Machine-learning estimates (not simulated directly).

* Ga2TeSe2 [I4_1md], F_Se, optimal growth conditions for forming the defect: ML-r2SCAN+rVV10 with HSE06 band edges (remark: further charges may be stable) defect formation energy E^f for a mid-gap Fermi level 1.58 eV
* Cd8BeTe9 [C222], F_Te, optimal growth conditions for forming the defect: ML-r2SCAN+rVV10 with HSE06 band edges (remark: further charges may be stable) defect formation energy E^f for a mid-gap Fermi level 2.07 eV